In place of calculations or measurements, all entries below give a machine-learned model's estimate of what the named method would yield. Some random noise has been added.

Based on ML-predicted HSE, the neutral binding energy (referenced to the two isolated neutral defects, positive if pairing is favoured) for the nearest-neighbour configuration of an added Ru atom on top of the layer and an extra B atom on the monolayer in 1L-MoSe2 is estimated at 0.5 eV.
For Se on O's site next to Zn on Mg's site in MgO (Fm-3m), we find the ML-predicted HSE complex binding energy (> 0 is attractive) for neutral pair from neutral constituents to be about 1.2 eV.
In the ML-predicted HSE description of Ba on C's site next to interstitial Al in C (Fd-3m), the E<sub>bind</sub> (neutral pair from neutral constituents, energy cost of separating the pair) is 4.4 eV.
For the defect-defect binding energy of the nearest-neighbour pair of a single O atom replacing Se and the Cr adatom in 1L-MoSe2 (remark: all defects neutral), ML-predicted HSE yields 0.6 eV.
For the binding energy of the complex (neutral defects, > 0 is attractive) of a P-for-In substitution paired with a N-for-O substitution (PIn–NO) in cubic indium oxide, ML-predicted HSE yields 2.6 eV.
The ML-predicted HSE prediction for the pair binding energy (> 0 is attractive) for neutral pair from neutral constituents of Au_Mo-Bi_S in 2H-MoS2 is about 0.9 eV.
Density functional theory with ML-predicted HSE puts the binding energy (neutral pair from neutral constituents, > 0 is attractive) for Zn on Si's site next to interstitial Li in beta-Si3N4 (P63/m) at about 5.2 eV.
We report the ML-predicted HSE association energy for neutral pair from neutral constituents (> 0 is attractive) for a complex of a Cu interstitial defect and P replacing Zn in zinc-blende ZnS as about 2.5 eV.
